Predictions of a model fitted to DFT for real and hypothetical materials.

- Cu2 Ge1 S2 Se2 Zn1 (space group No. 5): ML-r²SCAN largest shear thickness coupling k2 0.1 %
- Lu1 O8 Sb2 Y1 (space group No. 6): ML-r²SCAN largest shear thickness coupling k2 1.1 %
- Mg1 Pb1 Se2 (space group No. 31): ML-r2SCAN+rVV10 and r2SCAN largest shear thickness coupling k2 10.9 %
- In7 Te10 (space group No. 155): ML-r2SCAN+rVV10 and r2SCAN largest shear thickness coupling k2 0.3 %
- Cd2 Hg3 Mg4 Te15 Zn6 (space group No. 119): ML-r2SCAN+rVV10 and r2SCAN largest shear thickness coupling k2 0.3 %
- P1 Sb1 Zn1 (space group No. 92): ML-r²SCAN largest shear thickness coupling k2 0.0 %
- S2 Te1 (space group No. 1): ML-r2SCAN+rVV10 and r2SCAN largest shear thickness coupling k2 31.4 %
- U2Te3Ir2S14 (space group Amm2): ML-r2SCAN+rVV10 and r2SCAN largest shear thickness coupling k2 2.4 %
- Y3SrInS7 (space group P63): ML-r2SCAN and HSE06 largest shear thickness coupling k2 2.0 %
- Au3 S3 Sn1 (space group No. 161): ML-r²SCAN largest shear thickness coupling k2 2.6 %
- Bi2 Se1 Te2 (space group No. 160): ML-r2SCAN+rVV10 and r2SCAN largest shear thickness coupling k2 1.1 %
- Cu1 K2 O7 V2 (space group No. 113): ML-r2SCAN+rVV10 and r2SCAN largest shear thickness coupling k2 0.8 %